Surrogate-model predictions

β-silicon nitride (#176), Si-site Ti paired with Si-site Sn / ML-estimated HSE06 / pair binding energy (positive = bound) for Sn_Si⁰ + Ti_Si⁻ -> (Sn_Si-Ti_Si)⁻: 0.01 eV